Neural-network predictions:

[ML-r2SCAN+rVV10] monolayer PbI2 on Ti3C2Cl2: unrelaxed work of adhesion = 0.19 J m-2
[ML-r2SCAN+rVV10] K2LaPuSe4 (space group P2/m): modulus of rigidity = 22.2 GPa
[ML-DD-RSH-CAM] Ca₉As₂Se₆ (space group No. 63), Ho_Ca (remark: further charges may be stable; 4f levels left out): (+1/0) defect level above the top of the valence band = 2.01 eV
[ML-r2SCAN+rVV10] Pd₉Sn₂Sb (space group No. 123): bulk modulus = 175 GPa
[ML-hybrid DFT (HSE06)] Ag₂ZnGeTe₄ (space group No. 82), V_Zn (remark: further charges may be stable): (0/-1) defect level above the top of the valence band = 0.11 eV
[ML-r2SCAN+rVV10 with HSE06 band edges] Fddd Ag2SO4(011) on Pa-3 MgSe2(110): valence-band edge of the film above that of the substrate = -1.33 eV
[an ML model of a dielectric-dependent hybrid + SOC] BiScO₃/La₀.₅Bi₀.₅InO₃ interface grown on SrTiO₃(001) (remark: this method failed a lab check): valence-band edge of the first layer above that of the second layer = 0.12 eV
[ML-r2SCAN+rVV10] glassy In₂O₃-ZnO-HfO₂ (33.6 mol% ZnO and 13.7 mol% HfO₂, balance In₂O₃) (remark: a learned potential made the glass): ΔE_form = -1.95 eV atom⁻¹